ML-r²SCAN predicts that amorphous Si76Be24 oxide (remark: a learned potential made the glass) has a predicted band gap E_g including band-tail states of 4.94 eV.

ML-r²SCAN gives a-Si0.72Y0.21Al0.07O1.86 (remark: a learned potential made the glass) a predicted band gap E_g including band-tail states of 4.77 eV.

ML-HSE predicts that amorphous Si19Te24Se57 (remark: a learned potential made the glass) has a predicted band gap excluding tail states of 2.06 eV.

ML-HSE predicts that a-Al0.35Y0.29Ta0.24Si0.12O1.8 (remark: a learned potential made the glass) has a predicted band gap E_g including band-tail states of 5.18 eV.

ML-HSE predicts that amorphous La40Al37Ta23 oxide (remark: a learned potential made the glass) has a predicted band gap E_g including band-tail states of 5.27 eV.

ML-HSE predicts that amorphous Sc47Si33Al20 oxynitride with 37% N (remark: a learned potential made the glass) has a predicted band gap E_g including band-tail states of 4.02 eV.

ML-HSE gives amorphous La42Si27Sc24Ta7 oxide (remark: a learned potential made the glass) a predicted band gap E_g including band-tail states of 5.43 eV.

ML-HSE predicts that a-Si0.12As0.18Sb0.09Te0.61 (remark: a learned potential made the glass) has a predicted band gap excluding tail states of 1.44 eV.

ML-HSE predicts that amorphous Sb53Ga13Si4S30 (remark: a learned potential made the glass) has a predicted band gap excluding tail states of 1.49 eV.

ML-r²SCAN gives a-SiYAlTiOxNy (Si:Y:Al:Ti = 80:9:5:6, O:N = 95:5) (remark: a learned potential made the glass) a predicted band gap E_g including band-tail states of 3.08 eV.

ML-r²SCAN gives a-Al0.41Mg0.37Ti0.16Si0.06O1.425 (remark: a learned potential made the glass) a predicted band gap E_g including band-tail states of 3.37 eV.

ML-HSE gives a-Si0.61La0.2Al0.19O1.805 (remark: a learned potential made the glass) a predicted band gap E_g including band-tail states of 5.72 eV.